compound, method, remark, ΔE_form [eV per atom]
amorphous Ge9Si10Te57Se24, ML-r2SCAN+D3, a learned potential made the glass, -0.04
glassy 62.6Ta₂O₅-37.4SiO₂ (mol%), ML-r²SCAN, a learned potential made the glass, -2.90
glassy As₁₄Ge₁₁Si₂₀Se₅₅, ML-r2SCAN+D3, a learned potential made the glass, -0.23
glassy La₀.₆₇Si₀.₃₃O₁.₀₉N₀.₃₈₃, ML-r²SCAN, a learned potential made the glass, -2.89
glassy Si₁₈Se₃₄S₄₈, ML-r2SCAN+D3, a learned potential made the glass, -0.27
amorphous As16Sb3Se31Te50, ML-r2SCAN+D3, a learned potential made the glass, 0.07
glassy Si₂₆Te₁₅Se₄₅S₁₄, ML-r2SCAN+D3, a learned potential made the glass, -0.33
glassy 57.6Al₂O₃-30.5SiO₂-11.9Ta₂O₅ (mol%), ML-r²SCAN, a learned potential made the glass, -3.05
glassy As₁₅Sb₁₂Ge₁₀Se₅₈S₅, ML-r2SCAN+D3, a learned potential made the glass, -0.13
glassy Ge₃₂Si₃₀Se₃₈, ML-r2SCAN+D3, a learned potential made the glass, -0.11
glassy 67.9SiO₂-21.2Y₂O₃-10.9TiO₂ (mol%), ML-r²SCAN, a learned potential made the glass, -3.25
glassy Si₀.₅₆Mg₀.₁₉Y₀.₁₄Ti₀.₁₁O₁.₀₃₉N₀.₄₆₇, ML-r²SCAN, a learned potential made the glass, -2.46
glassy Si₀.₉₃Sc₀.₀₇O₁.₃₈₁N₀.₃₈₉, ML-r²SCAN, a learned potential made the glass, -2.47
glassy 31.7Al₂O₃-30.9La₂O₃-30.9SiO₂-6.5TiO₂ (mol%), ML-r²SCAN, a learned potential made the glass, -3.37
glassy Ga₂₃Si₁₅Te₆₂, ML-r2SCAN+D3, a learned potential made the glass, -0.14
amorphous As16Se69Te15, ML-r2SCAN+D3, a learned potential made the glass, 0.06